Estimates from a network trained on simulations for materials that may not exist (not calculations).

1. HfRh$_5$Zn$_2$ (space group Immm): ML-r2SCAN formation energy from the elements -0.48 eV per atom
2. BiNi$_3$O$_6$ (space group Pnma): ML-HSE06 formation energy from the elements -1.00 eV per atom
3. Ga$_{12}$Gd$_3$BiN$_{16}$ (space group R-3m): ML-r2SCANh formation energy from the elements -0.58 eV per atom
4. Sn2SbPCl2F2 (space group Cmcm): ML-r2SCAN+rVV10 formation energy from the elements -1.32 eV per atom
5. PdCuCo (space group I4mm): ML-r2SCAN formation energy from the elements 0.01 eV per atom
6. praseodymium dititanate (space group P2$_1$): ML-HSE06 formation energy from the elements -3.44 eV per atom
7. Na16Ge7RuO24 (space group P1): ML-r2SCAN formation energy from the elements -1.87 eV per atom
8. Rb$_6$GeBr$_8$ (space group R-3): ML-r2SCAN+rVV10 formation energy from the elements -1.70 eV per atom
9. Li15Zn4Al7Sn4O30 (space group P1): ML-r2SCAN formation energy from the elements -2.39 eV per atom
10. Ga2Si2PtO9 (space group C2/c): ML-r2SCAN formation energy from the elements -2.10 eV per atom
11. YIn$_2$Se$_4$ (space group R-3m): ML-r2SCAN+rVV10 formation energy from the elements -1.09 eV per atom
12. RbNa$_2$LiH$_4$ (space group Cc): ML-r2SCAN formation energy from the elements -0.28 eV per atom